Note: every value here is a machine-learned estimate of the named method's result; none was calculated or measured. Some random noise has been added.

The entry for B-terminated VB2(0001) coated with Pb(111), with Cr at a dose of 2.9e14 cm^-2 at the boundary (remark: this method has passed no lab check, and failed one on pairs that react) records the ML-predicted r²SCAN+rVV10 relaxed work of separation (cost per unit area of detaching the film, with the impurity on the more favourable face) as 2.0 J/m^2.
Within ML-predicted r²SCAN+rVV10, the relaxed film-substrate work of separation for Cu(111) on α-cristobalite-type SiO2(101) with 3.7e14 S atoms per square centimetre where the two meet (remark: this method failed a lab check: a work of adhesion's change between two substrates) comes to 0.45 J/m^2.
If ML-predicted hybrid DFT (HSE06) is used for the Ta_Si–Vac_C center in 3C-CSi (F4̄3m), the resulting binding energy (positive if they attract) (between neutral defects) is 1.88 eV.
As for interstitial Au located at the Si(110)/NiGe boundary (remark: an idealized interface), the interface segregation energy (referenced to the dopant inside the semiconductor, negative if the best interface site attracts it) with ML-predicted DFT (r2SCAN) comes out at about -2.8 eV.
The interstitial detachment energy (cost of moving the added interstitial far from the cluster, all species neutral) that ML-predicted hybrid DFT (HSE06) assigns to Al at an interstitial site attached to the Ge4V complex in elemental silicon is about 5.9 eV.
The ML-predicted hybrid DFT (HSE06) number for the stepwise interstitial binding energy of the defect in diamond cubic Si (Fd-3m) made by adding an extra Nb atom between lattice sites to the BV cluster (remark: all defects neutral) is 3.9 eV.
For a system consisting of B on Cd's site next to Li on Cd's site in zinc-blende CdTe (F-43m), the ML-predicted hybrid DFT (HSE06) Eb for neutral pair from neutral constituents (energy released on pairing) is 1.8 eV.
Estimated separation energy per unit area (after relaxation, impurity kept on the side that minimizes the energy) for Li(110) on ZnO(10-10) with P at a coverage of 3/4 ML trapped beneath the film (remark: not checked against measurements) (ML-predicted DFT (r2SCAN)): about 1.1 J/m^2.
In ML-predicted hybrid DFT (HSE06), the binding energy E_b for neutral pair from neutral constituents (energy released on pairing) associated with the La_{Ge}–Mg_{Ge} pair in zinc-blende Si0.5Ge0.5 (an ordered alloy) is 1.1 eV.
As for the Fe_i defect at the interface of Si(111) with an overlayer of LaNi3 (remark: an idealized interface), the bulk-to-interface segregation energy with ML-predicted DFT (r2SCAN) comes out at -2.2 eV.
The ML-predicted DFT (r2SCAN) prediction for the work of adhesion (energy per area to part the interface into relaxed surfaces, leaving the impurity where the energy is lower) of the Ni(111)/RuO2(100) junction incorporating 12.6 S atoms per square nanometre (remark: not checked against measurements) is 0.18 J/m^2.
For Ni2Si(210) coated with NiAl(110), with 4.8e14 B atoms per square centimetre at the boundary (remark: this method has passed no lab check, and failed one on pairs that react), the relaxed separation energy per unit area at the ML-predicted r²SCAN+rVV10 level of theory is 3.4 J/m^2.
